ML estimates for possibly hypothetical materials (not calculations):

TiN(001) on ZrO2-ended BaZrO3(001) (cubic perovskite structure) by ML-r2SCAN+rVV10 with HSE06 band edges → E_c − E_F at the interface 0.72 eV
BeAl2O4(101) (olivine structure)/Rh(001) interface by ML-r2SCAN+rVV10 with HSE06 band edges → E_c − E_F at the interface 4.92 eV
MgSiN2(010) (β-NaFeO2 structure)/Fe(110) interface by ML-r2SCAN+rVV10 with HSE06 band edges → E_c − E_F at the interface 2.69 eV
ZnF2(110) (rutile structure)/Ni(001) interface by ML-r2SCAN+rVV10 with HSE06 band edges → E_c − E_F at the interface 1.71 eV
La2O3(0001) (A-type sesquioxide structure)/Mg(0001) interface by ML-r2SCAN+rVV10 with HSE06 band edges → E_c − E_F at the interface 1.24 eV
Ni(111) on TeO2(101) (paratellurite structure) by ML-r2SCAN+rVV10 with HSE06 band edges → E_c − E_F at the interface 1.76 eV
CuZn(110) on GeO2(110) (rutile structure) by ML-r2SCAN+rVV10 with HSE06 band edges → E_c − E_F at the interface 0.63 eV
Au(111) on LaScO3(010) (orthorhombic perovskite structure) by ML-r2SCAN+rVV10 with HSE06 band edges → E_c − E_F at the interface 3.99 eV
CaWO4(001) (scheelite structure)/Co(0001) interface by ML-r2SCAN+rVV10 with HSE06 band edges → E_c − E_F at the interface 1.36 eV
ZrSiO4(101) (zircon structure)/Co(0001) interface by ML-r2SCAN+rVV10 with HSE06 band edges → E_c − E_F at the interface 2.98 eV
Bi(0001) on SiO2(001) (α-cristobalite structure) by ML-r2SCAN+rVV10 with HSE06 band edges → E_c − E_F at the interface 3.04 eV
ZnO(11−20) (wurtzite structure)/NiAl(110) interface by ML-r2SCAN+rVV10 with HSE06 band edges → E_c − E_F at the interface -0.07 eV
La-terminated La2SiO5(010) (X1 oxyorthosilicate structure)/NiAl(110) interface by ML-r2SCAN+rVV10 with HSE06 band edges → E_c − E_F at the interface 2.22 eV
CaWO4(001) (scheelite structure)/Cu(111) interface by ML-r2SCAN+rVV10 with HSE06 band edges → E_c − E_F at the interface 1.21 eV
Hf-terminated SrHfO3(010) (orthorhombic perovskite structure)/Sb(0001) interface by ML-r2SCAN+rVV10 with HSE06 band edges → E_c − E_F at the interface 3.36 eV
Sr-terminated SrHfO3(101) (orthorhombic perovskite structure)/Sn(100) interface by ML-r2SCAN+rVV10 with HSE06 band edges → E_c − E_F at the interface 2.23 eV
Na(110) on CaMoO4(112) (scheelite structure) by ML-r2SCAN+rVV10 with HSE06 band edges → E_c − E_F at the interface 0.26 eV
In2O3(01−12) (corundum structure)/Al(111) interface by ML-r2SCAN+rVV10 with HSE06 band edges → E_c − E_F at the interface -0.58 eV
Al2SiO5(101) (andalusite structure)/Al3Sc(111) interface by ML-r2SCAN+rVV10 with HSE06 band edges → E_c − E_F at the interface 2.38 eV
CaMoO4(112) (scheelite structure)/Au(111) interface by ML-r2SCAN+rVV10 with HSE06 band edges → E_c − E_F at the interface 1.39 eV
Y2SiO5(−111) (X2 oxyorthosilicate structure)/Cu3Au(111) interface by ML-r2SCAN+rVV10 with HSE06 band edges → E_c − E_F at the interface 3.21 eV
SrF2(110) (fluorite structure)/Rh(001) interface by ML-r2SCAN+rVV10 with HSE06 band edges → E_c − E_F at the interface 4.15 eV
B2O3(01−11) (trigonal boria structure)/Hf(0001) interface by ML-r2SCAN+rVV10 with HSE06 band edges → E_c − E_F at the interface 3.16 eV
MgAl2O4(001) (spinel structure)/CuAu(101) interface by ML-r2SCAN+rVV10 with HSE06 band edges → E_c − E_F at the interface 3.62 eV
Cu3Au(111) on ZrO2(−111) (baddeleyite structure) by ML-r2SCAN+rVV10 with HSE06 band edges → E_c − E_F at the interface 1.62 eV
SiO2(100) (rutile structure)/Cu(001) interface by ML-r2SCAN+rVV10 with HSE06 band edges → E_c − E_F at the interface 2.26 eV
LiGaO2(010) (β-NaFeO2 structure)/Pt(111) interface by ML-r2SCAN+rVV10 with HSE06 band edges → E_c − E_F at the interface 2.18 eV
Ru(0001) on K-ended KMgF3(001) (cubic perovskite structure) by ML-r2SCAN+rVV10 with HSE06 band edges → E_c − E_F at the interface 5.79 eV
Ag(111) on BN(0001) (layered boron nitride structure) by ML-r2SCAN+rVV10 with HSE06 band edges → E_c − E_F at the interface 2.97 eV
AlPO4(10−12) (berlinite structure)/Tl(0001) interface by ML-r2SCAN+rVV10 with HSE06 band edges → E_c − E_F at the interface 2.04 eV
LiTaO3(10−10) (lithium niobate structure)/Cr(110) interface by ML-r2SCAN+rVV10 with HSE06 band edges → E_c − E_F at the interface 0.82 eV
NaTaO3(010) (orthorhombic perovskite structure)/Cd(0001) interface by ML-r2SCAN+rVV10 with HSE06 band edges → E_c − E_F at the interface 0.46 eV